Machine-learning estimates, not calculations

Na$_{2}$S(111) grown on AlN(10-10) / surrogate r²SCAN+rVV10 / ideal work of separation (W$_{sep}$) 0.9 J/m²
V$_{3}$Si(111) grown on TaS$_{2}$(0001) / surrogate r²SCAN+rVV10 / ideal work of separation (W$_{sep}$) 2.9 J/m²
Os(0001)/Ti-terminated Ti$_{2}$GaC(0001) interface / surrogate r²SCAN+rVV10 (remark: this method has passed no lab check, and failed one on pairs that react) / separation work 5.8 J/m²
Pd$_{3}$B(010) grown on Cu(111) / surrogate r²SCAN+rVV10 / ideal work of separation (W$_{sep}$) 2.8 J/m²
LaSF(001) grown on YSF(0001) / surrogate r²SCAN+rVV10 / ideal work of separation (W$_{sep}$) 0.8 J/m²
Mo$_{3}$Al$_{2}$C(100) grown on NaBr(100) / surrogate r²SCAN+rVV10 (remark: this method failed a lab check: work of separation) / ideal work of separation (W$_{sep}$) 0.6 J/m²
Zr$_{5}$Te$_{4}$(100) grown on NiB(110) / surrogate r²SCAN+rVV10 / ideal work of separation (W$_{sep}$) 2.7 J/m²
Cmc21 Sr2Nb2O7(010) on P-43m Cu3NbS4(110) / surrogate r²SCAN+rVV10 / ideal work of separation (W$_{sep}$) 1 J/m²
Ag(111) grown on As$_{2}$O$_{5}$(101) / surrogate r²SCAN+rVV10 (remark: this method failed a lab check: work of separation) / ideal work of separation (W$_{sep}$) 1.3 J/m²
Ba$_{3}$SnO(100) grown on Mo(100) / surrogate r²SCAN+rVV10 / ideal work of separation (W$_{sep}$) 2.1 J/m²
MoO$_{3}$(100) grown on HgF$_{2}$(110) / surrogate r²SCAN+rVV10 / ideal work of separation (W$_{sep}$) 0.2 J/m²
NiMnSb(110) grown on CaTe(100) / surrogate r²SCAN+rVV10 (remark: this method failed a lab check: work of separation) / ideal work of separation (W$_{sep}$) 0.7 J/m²
LiGa(111) grown on GaS(0001) / surrogate r²SCAN+rVV10 (remark: this method failed a lab check: work of separation) / ideal work of separation (W$_{sep}$) 0.4 J/m²
ZrN(100) grown on HoTl(100) / surrogate r²SCAN+rVV10 / ideal work of separation (W$_{sep}$) 2.2 J/m²
P6/mmm FeSn(10-10) on P4/mmm PdHg(110) / surrogate r²SCAN+rVV10 / ideal work of separation (W$_{sep}$) 2.1 J/m²
Tl(0001) grown on Ba$_{3}$P$_{4}$(100) / surrogate r²SCAN+rVV10 (remark: this method failed a lab check: work of separation) / ideal work of separation (W$_{sep}$) 0.8 J/m²
ZrGeTe$_{4}$(010) grown on Mg$_{2}$Ge(111) / surrogate r²SCAN+rVV10 / ideal work of separation (W$_{sep}$) 0.4 J/m²
I-42d MgSiAs2(100) on Fm-3m Rb2Te(111) / surrogate r²SCAN+rVV10 / ideal work of separation (W$_{sep}$) 0.7 J/m²
Ni$_{3}$Si(110) grown on TiGe$_{2}$(010) / surrogate r²SCAN+rVV10 / ideal work of separation (W$_{sep}$) 3.7 J/m²
P63/mmc AuSn(0001) on P-62m Pd2Si(0001) / surrogate r²SCAN+rVV10 / ideal work of separation (W$_{sep}$) 2.4 J/m²
Mn$_{5}$Ge$_{3}$(10-10) grown on W$_{2}$C(010) / surrogate r²SCAN+rVV10 / ideal work of separation (W$_{sep}$) 3.7 J/m²
Pm-3m Pd3Sn(111) on R32 Ni3S2(10-11) / surrogate r²SCAN+rVV10 / ideal work of separation (W$_{sep}$) 1.7 J/m²
Co$_{2}$FeAl(111) grown on HfW$_{2}$(111) / surrogate r²SCAN+rVV10 / ideal work of separation (W$_{sep}$) 4.8 J/m²
I4/mcm Zr2Ni(101) on Fm-3m Ar(111) / surrogate r²SCAN+rVV10 (remark: this method failed a lab check: work of separation) / ideal work of separation (W$_{sep}$) 0.2 J/m²